Rough figures, taken from calculations and perturbed at random.

Method: approximate DFT (r2SCAN); property: migration barrier for 3D diffusion; structure: diffusion of the S_O-v_O complex in corundum aluminium oxide (R-3c, No. 167, 2+ charge state); value: about 2.22 eV.
Property: ΔEm ([0 0 1] direction); system: diffusion of interstitial Al in rutile tin(IV) oxide (P42/mnm, No. 136, 3+ charge state); approximate hybrid DFT (HSE06) value: about 0.21 eV.
Estimated Em in the (0 0 1) plane for He migration by the interstitial mechanism in MoS2 (P63/mmc, bulk 2H, charge 0) (approximate DFT (r2SCAN)): 1.12 eV.
System: diffusion of the Ru_Ni-v_Ni complex in fluorite-type nickel disilicide (Fm-3m, No. 225) (remark: The final single points moved r2SCAN's barrier by +0.33 eV, so it depends on the k-points, or on which electronic state a run finds; In r2SCAN the search met a form with two or more host atoms on other elements' sites, 2.3 eV under the path's top; The r2SCAN search in 96 sites also met a path whose top is at only about 3.0 eV); functional: approximate DFT (r2SCAN); migration barrier for 3D diffusion: 3.6 eV.
For diffusion of interstitial Sn in zinc-blende gallium monophosphide (F-43m, No. 216, 2+ charge state), the approximate DFT (r2SCAN) migration barrier for 3D diffusion is about 1.01 eV.
The approximate hybrid DFT (HSE06) number for the ΔEm ([0 0 1] direction) of diffusion of interstitial W in zircon-type ZrSiO4 (I41/amd, No. 141, 6+ charge state) is 1.35 eV.
